Estimated by a model fitted to DFT

| Formula | System | Functional | Remark | Result |
|---|---|---|---|---|
| 4H-SiC | N on the Si sublattice and Al on the C sublattice on neighbouring sites | ML-HSE06 | shallow levels aren't counted | +1/0 ionization level above the VBM 0.83 eV |
| monoclinic HfO2 | Al at a site normally held by Hf directly beside substitutional B on the Hf site | ML-HSE06 | shallow levels aren't counted | -2/-3 thermodynamic level (from VBM) 5.53 eV |